Q: What does ML-r2SCAN+rVV10 give for amorphous Nb81Ba19 oxide (remark: a learned potential made the glass)?
A: The material density is 4.58 g/cc.

Task: estimate the ML-r2SCAN+rVV10 result for amorphous Ge₄₁As₉Se₅₀ (remark: a learned potential made the glass).
Answer: material density 4.63 g/cc